ML-r2SCAN predicts that the tetragonal AuSb2As (001) surface in P4mm, #99 has a ΔE_N* (r2SCAN) of 1.52 eV.

ML-r2SCAN predicts that the triclinic BaRh2(V2O7)2 (001) surface in P-1, #2 has a surface energy per unit area of 0.73 J m-2.